Learned estimates of DFT results for known or invented materials (not calculations):

Crystal & Method & Remark & Static dielectric constant \\
\hline
melt-quenched amorphous hafnium lead oxide (Pb/(Hf+Pb) = 0.38) & ML-r2SCAN meta-GGA & a learned potential made the glass & 21.0 \\
melt-quenched amorphous GeWON (24.4 at.% Ge, 9.5 at.% W, 43.6 at.% O and 22.5 at.% N) & ML-r2SCAN meta-GGA & a learned potential made the glass & 9.6 \\
amorphous Bi53Al34Si13 oxide & ML-r2SCAN meta-GGA & a learned potential made the glass & 16.4 \\
amorphous La56Mo44 oxide & ML-r2SCAN meta-GGA & a learned potential made the glass & 18.4 \\
melt-quenched amorphous SiN (atomic ratio Si:N = 55:45, ρ = 2.488 g/cm³) & ML-r2SCAN meta-GGA & a learned potential made the glass & 10.3 \\
melt-quenched amorphous SiBON (22.9 at.% Si, 16.6 at.% B, 40.6 at.% O and 20 at.% N) & ML-r2SCAN meta-GGA & a learned potential made the glass & 4.58 \\
melt-quenched amorphous tin calcium silicon oxide (Si/(Sn+Ca+Si) = 0.15, Ca/(Sn+Ca+Si) = 0.14) & ML-r2SCAN meta-GGA & a learned potential made the glass & 12.8 \\
melt-quenched amorphous SiAlBON (21.7 at.% Si, 15.4 at.% Al, 2.4 at.% B, 41.8 at.% O and 18.8 at.% N) & ML-r2SCAN meta-GGA & a learned potential made the glass & 6.83 \\
melt-quenched amorphous Ge–As–Te (23 at.% Ge, 26 at.% As and 51 at.% Te) & ML-r2SCAN meta-GGA & a learned potential made the glass & 22.1 \\
amorphous Cu44Si29Hf23Ti4 oxide & ML-r2SCAN meta-GGA & a learned potential made the glass & 11.1 \\
melt-quenched amorphous Ag–S (59 at.% Ag and 41 at.% S) & ML-r2SCAN meta-GGA & a learned potential made the glass & 17.8 \\
amorphous Ti85Zr11La4 oxide & ML-r2SCAN meta-GGA & a learned potential made the glass & 31.1 \\
melt-quenched amorphous tin indium magnesium oxide (In/(Sn+In+Mg) = 0.29, Mg/(Sn+In+Mg) = 0.27) & ML-r2SCAN meta-GGA & a learned potential made the glass & 14.3 \\
melt-quenched amorphous Ge–As–Te–Se (18 at.% Ge, 5 at.% As, 36 at.% Te and 41 at.% Se) & ML-r2SCAN meta-GGA & a learned potential made the glass & 14.6 \\
melt-quenched amorphous Ge–Sb–Te–Se (52 at.% Ge, 5 at.% Sb, 27 at.% Te and 16 at.% Se) & ML-r2SCAN meta-GGA & a learned potential made the glass & 27.9 \\
amorphous Si76Hf15Zr9 oxynitride with 11% N & ML-r2SCAN meta-GGA & a learned potential made the glass & 6.60 \\